Estimated by a model fitted to DFT

ML-estimated r2SCAN+rVV10 run on magnesium germanium phosphide (100) on a cubic cadmium sulfide (110) substrate finished: work of separation (WoS) = 0.75 J m⁻²
ML-estimated r2SCAN+rVV10 run on TmTl (110) on a Sr₂SnS₄ (100) substrate (remark: this method failed a lab check: work of separation) finished: work of separation (WoS) = 1.48 J m⁻²
ML-estimated r2SCAN+rVV10 run on zirconium carbide (100) on a Ca₃BiN (100) substrate (remark: this method failed a lab check: work of separation) finished: work of separation (WoS) = 1.44 J m⁻²
ML-estimated r2SCAN+rVV10 run on I4/mmm In(101) on P-3m1 Er2O2Se(0001) (remark: this method failed a lab check: work of separation) finished: work of separation (WoS) = 0.69 J m⁻²
ML-estimated r2SCAN+rVV10 run on Pmn21 Ag3PSe4(010) on R-3m RbHoS2(0001) finished: work of separation (WoS) = 0.31 J m⁻²
ML-estimated r2SCAN+rVV10 run on Pm-3n Cr3Si(100) on P63/mmc Ti2AlN(10-10) finished: work of separation (WoS) = 2.68 J m⁻²
ML-estimated r2SCAN+rVV10 run on LaMg₂ (100) on a strontium disulfide (112) substrate (remark: this method failed a lab check: work of separation) finished: work of separation (WoS) = 2.12 J m⁻²
ML-estimated r2SCAN+rVV10 run on terbium (10-11) on a rubidium oxide (111) substrate (remark: this method failed a lab check: work of separation) finished: work of separation (WoS) = 0.86 J m⁻²
ML-estimated r2SCAN+rVV10 run on CoGa (110) on a gallium(III) selenide (010) substrate (remark: this method failed a lab check: work of separation) finished: work of separation (WoS) = 1 J m⁻²
ML-estimated r2SCAN+rVV10 run on titanium disilicide (001) (Cmcm) on a zirconium ditelluride (0001) substrate finished: work of separation (WoS) = 0.6 J m⁻²
ML-estimated r2SCAN+rVV10 run on Im-3m V(100) on Fm-3m Xe(111) (remark: this method failed a lab check: work of separation) finished: work of separation (WoS) = 0.21 J m⁻²
ML-estimated r2SCAN+rVV10 run on FeNi₃ (111) on a rhombohedral gallium oxide (0001) substrate (remark: this method failed a lab check: work of separation) finished: work of separation (WoS) = 1.66 J m⁻²